Surrogate-model predictions

## beta-silicon nitride, Se_N–Zr_Si complex
surrogate HSE06 hybrid DFT results
remark: shallow levels aren't counted
transition level above valence band (0/-1): 4.41 eV

## monoclinic HfO2 (P21/c), F on O's site next to interstitial Cr
ML-predicted HSE06 hybrid DFT results
binding energy (positive if they attract) (between neutral defects): 1.18 eV